Within ML-r2SCAN+rVV10, amorphous B0.47Si0.39P0.14O1.835 (remark: a learned potential made the glass) is found to have a mass density (ρ) of 2.11 g/cm³.
amorphous Ta53Si23Zr20Mo4 oxide was studied in ML-r2SCAN+rVV10 (remark: a learned potential made the glass), where its mass density (ρ) equals 5.88 g/cm³.
Within ML-r2SCAN meta-GGA, amorphous Ni43Zr46B11 (remark: a learned potential made the glass) is found to have a mass density (ρ) of 7.32 g/cm³.
amorphous Al0.74Mg0.26O1.37 was studied in ML-r2SCAN+rVV10 (remark: a learned potential made the glass), where its mass density (ρ) equals 3.05 g/cm³.